Surrogate-model predictions (not first-principles results):

Calculations on ZnSc2F12 in P-1 with ML-r2SCAN+U+rVV10 and HSE06 yield a static dielectric constant of 7.
Calculations on Na2W2O7 in Cmc21 with ML-r2SCANh yield a static dielectric constant of 50.
Calculations on Cd2CaSP in P3m1 with ML-r2SCAN and r2SCAN+rVV10 yield a static dielectric constant of 16.
Calculations on GaAuBa2F6 in C2/m with ML-r²SCAN yield a static dielectric constant of 11.
Calculations on MgHBO2 in C2 with ML-r²SCAN yield a static dielectric constant of 5.1.
Calculations on AuScS2 in Pnma with ML-r²SCAN yield a static dielectric constant of 17.
Calculations on WCaSr2O6 in P21/c with ML-HSE yield a static dielectric constant of 21.
With ML-r2SCAN+rVV10 and PBEsol+U, we obtain for CrSiAsSeS6 in P1 a static dielectric constant of 11.
Calculations on Ga2ScN3 in Cmc21 with ML-r²SCAN yield a static dielectric constant of 12.
With ML-r2SCAN0, we obtain for ZnAl2O4 in Fd-3m a static dielectric constant of 8.
With ML-PBE0, we obtain for CsSbO3 in C2/m a static dielectric constant of 10.
Calculations on CdTe in P63mc with ML-r2SCAN and r2SCAN+rVV10 yield a static dielectric constant of 10.
Calculations on CsLa2Y2AgBr14 in R-3m with ML-r²SCAN yield a static dielectric constant of 8.
With ML-r2SCANh, we obtain for KAsTeO6 in P21/c a static dielectric constant of 8.
With ML-r2SCAN+U and HSE06, we obtain for CoMnZnO6 in C2 a static dielectric constant of 18.
Calculations on AlLiSe2 in I-42d with ML-r2SCAN+rVV10 yield a static dielectric constant of 7.
Calculations on NbAgCl6 in R-3 with ML-r²SCAN yield a static dielectric constant of 14.
Calculations on ordered Mg0.5Cd0.5Te in P-4m2 with ML-r2SCAN and r2SCAN+rVV10 yield a static dielectric constant of 9.
Calculations on Al2InAs3 in I-43m with ML-r²SCAN yield a static dielectric constant of 11.
Calculations on SrB2S4 in Cc with ML-r2SCANh yield a static dielectric constant of 9.
With ML-r²SCAN, we obtain for RbCaCO3F in P-62m a static dielectric constant of 7.
With ML-r2SCAN and r2SCAN+rVV10, we obtain for Sc(HCO2)3 in R-3c a static dielectric constant of 5.4.
With ML-r²SCAN, we obtain for Gd4CaO7 in P-4 a static dielectric constant of 20.
With ML-HSE, we obtain for CaTmSbO5 in C2/m a static dielectric constant of 17.
Calculations on MnSO4 in R3 with ML-r2SCAN and r2SCAN+rVV10 yield a static dielectric constant of 7.
With ML-r²SCAN, we obtain for GeSi4Se4S2 in I-4m2 a static dielectric constant of 8.
Calculations on Ga2FeTe4 in I-42m with ML-r2SCAN and HSE06 yield a static dielectric constant of 11.
Calculations on Ba11La4Zr4Pt2O29 in Cmce with ML-r²SCAN yield a static dielectric constant of 26.
With ML-r2SCAN+U and HSE06, we obtain for PuLi5O5 in C2/m a static dielectric constant of 13.
With ML-r2SCAN+U and HSE06, we obtain for NdCoB5W3O15 in Cmm2 a static dielectric constant of 11.
Calculations on BaNaP in P-6m2 with ML-r2SCAN and r2SCAN+rVV10 yield a static dielectric constant of 20.
With ML-r²SCAN, we obtain for Mg2Sm2GeO7 in P-421m a static dielectric constant of 11.